Properties predicted by machine learning for known or invented materials (not calculations):

1. La$_9$Si$_6$O$_{26}$ in P3, trigonal: ML-DFT-r2SCAN energy of formation -3.50 eV per atom